crystal  symmetry  case  theory  remark  transition level above valence band (+1/0) [eV]
Ba$_{8}$AgAs$_{5}$  I-4  Ag$_{\mathrm{Ba}}$  ML-r2SCAN+rVV10 with HSE06 band edges  further charges may be stable  0.14
YPO$_{4}$  P2/c  V$_{\mathrm{O}}$  ML-r2SCAN with HSE06 band edges  further charges may be stable  2.71